ML estimates for possibly hypothetical materials (not calculations):

Zr$_{0.54}$Si$_{0.34}$Hf$_{0.12}$O$_{x}$ glass | ML-DFT (r2SCAN) (remark: a learned potential made the glass) | static dielectric constant ε$_{0}$: 14.2
Ge$_{0.68}$Mg$_{0.32}$O$_{1.68}$ glass | ML-DFT (r2SCAN) (remark: a learned potential made the glass) | static dielectric constant ε$_{0}$: 8.5
La$_{0.52}$Si$_{0.48}$O$_{1.74}$ glass | ML-DFT (r2SCAN) (remark: a learned potential made the glass) | static dielectric constant ε$_{0}$: 14.6
As$_{0.46}$Hf$_{0.3}$Sr$_{0.18}$S$_{0.06}$ glass | ML-DFT (r2SCAN) (remark: a learned potential made the glass) | static dielectric constant ε$_{0}$: 17.0
amorphous B82Y11Ge7 oxide | ML-DFT (r2SCAN) (remark: a learned potential made the glass) | static dielectric constant ε$_{0}$: 5.37
S$_{0.65}$Ge$_{0.29}$As$_{0.06}$ glass | ML-DFT (r2SCAN) (remark: a learned potential made the glass) | static dielectric constant ε$_{0}$: 6.45
glassy Zr-Ge (20 at.% Ge, balance Zr) | ML-DFT (r2SCAN) (remark: a learned potential made the glass) | static dielectric constant ε$_{0}$: 18.3
amorphous Zr21Ga20Te51S8 | ML-DFT (r2SCAN) (remark: a learned potential made the glass) | static dielectric constant ε$_{0}$: 19.6
Se$_{0.55}$Ge$_{0.23}$Te$_{0.22}$ glass | ML-DFT (r2SCAN) (remark: a learned potential made the glass) | static dielectric constant ε$_{0}$: 11.2
amorphous Al54La20Si16N10 oxynitride with 10% N | ML-DFT (r2SCAN) (remark: a learned potential made the glass) | static dielectric constant ε$_{0}$: 12.0
SiNH glass (atomic ratio Si:N:H = 75:9:16, density 2.283 g/cm³) | ML-DFT (r2SCAN) (remark: a learned potential made the glass) | static dielectric constant ε$_{0}$: 14.8
amorphous Si78Mo22 oxynitride with 50% N | ML-DFT (r2SCAN) (remark: a learned potential made the glass) | static dielectric constant ε$_{0}$: 8.9
Se$_{0.51}$As$_{0.29}$Te$_{0.2}$ glass | ML-DFT (r2SCAN) (remark: a learned potential made the glass) | static dielectric constant ε$_{0}$: 15.3
amorphous Ge43Sb16S13Te28 | ML-DFT (r2SCAN) (remark: a learned potential made the glass) | static dielectric constant ε$_{0}$: 29.9
magnesium aluminum tantalum oxynitride glass (Mg$_{0.55}$Al$_{0.31}$Ta$_{0.14}$O$_{0.668}$N$_{0.464}$) | ML-DFT (r2SCAN) (remark: a learned potential made the glass) | static dielectric constant ε$_{0}$: 12.2
aluminum magnesium oxynitride glass (Al$_{0.91}$Mg$_{0.09}$O$_{0.582}$N$_{0.582}$) | ML-DFT (r2SCAN) (remark: a learned potential made the glass) | static dielectric constant ε$_{0}$: 9.5
Se$_{0.39}$Te$_{0.29}$Ge$_{0.18}$As$_{0.14}$ glass | ML-DFT (r2SCAN) (remark: a learned potential made the glass) | static dielectric constant ε$_{0}$: 13.6
Mg$_{0.64}$Hf$_{0.36}$O$_{1.36}$ glass | ML-DFT (r2SCAN) (remark: a learned potential made the glass) | static dielectric constant ε$_{0}$: 14.3
In$_{0.55}$Ge$_{0.28}$Zr$_{0.17}$O$_{1.72}$ glass | ML-DFT (r2SCAN) (remark: a learned potential made the glass) | static dielectric constant ε$_{0}$: 15.0
aluminum scandium zirconium oxynitride glass (Al$_{0.74}$Sc$_{0.19}$Zr$_{0.07}$O$_{0.367}$N$_{0.779}$) | ML-DFT (r2SCAN) (remark: a learned potential made the glass) | static dielectric constant ε$_{0}$: 13.6
amorphous Mo92Y8 oxynitride with 15% N | ML-DFT (r2SCAN) (remark: a learned potential made the glass) | static dielectric constant ε$_{0}$: 16.0
Si$_{0.52}$Na$_{0.3}$Ge$_{0.12}$Al$_{0.06}$O$_{1.52}$ glass | ML-DFT (r2SCAN) (remark: a learned potential made the glass) | static dielectric constant ε$_{0}$: 5.68
amorphous Ge56Al31Zr13 oxide | ML-DFT (r2SCAN) (remark: a learned potential made the glass) | static dielectric constant ε$_{0}$: 9.0
yttrium niobium titanium oxynitride glass (Y$_{0.57}$Nb$_{0.29}$Ti$_{0.14}$O$_{0.744}$N$_{0.744}$) | ML-DFT (r2SCAN) (remark: a learned potential made the glass) | static dielectric constant ε$_{0}$: 24.8
amorphous W68Ge27Fe5 oxide | ML-DFT (r2SCAN) (remark: a learned potential made the glass) | static dielectric constant ε$_{0}$: 9.1
W$_{0.58}$Si$_{0.23}$Ba$_{0.19}$O$_{2.39}$ glass | ML-DFT (r2SCAN) (remark: a learned potential made the glass) | static dielectric constant ε$_{0}$: 8.9
ZrTiO$_{x}$ glass (Zr:Ti = 94:6) | ML-DFT (r2SCAN) (remark: a learned potential made the glass) | static dielectric constant ε$_{0}$: 24.3
amorphous Y73Al27 oxide | ML-DFT (r2SCAN) (remark: a learned potential made the glass) | static dielectric constant ε$_{0}$: 16.1
amorphous Nb39Ti36Ta17Bi8 oxide | ML-DFT (r2SCAN) (remark: a learned potential made the glass) | static dielectric constant ε$_{0}$: 26.1
Se$_{0.63}$Te$_{0.17}$Ge$_{0.16}$In$_{0.04}$ glass | ML-DFT (r2SCAN) (remark: a learned potential made the glass) | static dielectric constant ε$_{0}$: 12.6
Se$_{0.56}$Ge$_{0.23}$Sb$_{0.21}$ glass | ML-DFT (r2SCAN) (remark: a learned potential made the glass) | static dielectric constant ε$_{0}$: 19.5
Se$_{0.42}$S$_{0.26}$Ge$_{0.19}$In$_{0.13}$ glass | ML-DFT (r2SCAN) (remark: a learned potential made the glass) | static dielectric constant ε$_{0}$: 10.1